Machine-learning estimates, not calculations

{"formula": "IrSi(010) [Pnma] covered by TiB₂(101̄1) [P6/mmm]", "xc": "ML-estimated r2SCAN+rVV10", "W_sep [J/m^2]": 3.67}
{"formula": "TbHg(100) [Pm3̄m] covered by Co₂MnGe(100) [Fm3̄m]", "xc": "ML-estimated r2SCAN+rVV10", "W_sep [J/m^2]": 3.77}
{"formula": "Fddd TiSi2(001) on P63/mmc Li3P(0001)", "xc": "ML-estimated r2SCAN+rVV10", "remark": "this method failed a lab check: work of separation", "W_sep [J/m^2]": 0.88}
{"formula": "YB₁₂(100) [Fm3̄m] covered by Ti₃AlC₂(0001) [P6₃/mmc]", "xc": "ML-estimated r2SCAN+rVV10", "W_sep [J/m^2]": 4.91}
{"formula": "interface between CuAu(101) and PbWO₄(001)", "xc": "ML-estimated r2SCAN+rVV10", "remark": "this method failed a lab check: a work of adhesion's change between two substrates", "W_sep [J/m^2]": 0.63}
{"formula": "BaPd(010) [Cmcm] covered by YCu₅(112̄1) [P6/mmm]", "xc": "ML-estimated r2SCAN+rVV10", "W_sep [J/m^2]": 1.71}
{"formula": "Fm-3m CsF(100) on F-43m GaAs(100)", "xc": "ML-estimated r2SCAN+rVV10", "W_sep [J/m^2]": 0.37}
{"formula": "NiB(010) [Cmcm] covered by Pd₃S(111) [Cmcm]", "xc": "ML-estimated r2SCAN+rVV10", "W_sep [J/m^2]": 3.33}
{"formula": "P4/mbm KAlF4(001) on I-42d SiO2(001)", "xc": "ML-estimated r2SCAN+rVV10", "W_sep [J/m^2]": 1.34}
{"formula": "Tm(0001) [P6₃/mmc] covered by SrPd₂(111) [Fd3̄m]", "xc": "ML-estimated r2SCAN+rVV10", "W_sep [J/m^2]": 2.52}
{"formula": "P63/mmc Hf(0001) on Pnma LaCrO3(001)", "xc": "ML-estimated r2SCAN+rVV10", "remark": "this method failed a lab check: work of separation", "W_sep [J/m^2]": 3.87}
{"formula": "YB₂(101̄1) [P6/mmm] covered by CoSn₂(110) [I4/mcm]", "xc": "ML-estimated r2SCAN+rVV10", "W_sep [J/m^2]": 1.91}
{"formula": "Sr₂Ge(001) [Pnma] covered by PdCu₃(100) [Pm3̄m]", "xc": "ML-estimated r2SCAN+rVV10", "remark": "this method failed a lab check: work of separation", "W_sep [J/m^2]": 2.01}
{"formula": "TaN(112̄0) [P6̄m2] covered by Ni₃B(010) [Pnma]", "xc": "ML-estimated r2SCAN+rVV10", "W_sep [J/m^2]": 4.32}
{"formula": "Cr₃Si(110) [Pm3̄n] covered by HgPo(110) [Fm3̄m]", "xc": "ML-estimated r2SCAN+rVV10", "W_sep [J/m^2]": 3.29}
{"formula": "I4/mcm Ta2Ni(110) on P-3m1 CaCd2P2(10-11)", "xc": "ML-estimated r2SCAN+rVV10", "remark": "this method failed a lab check: work of separation", "W_sep [J/m^2]": 2.73}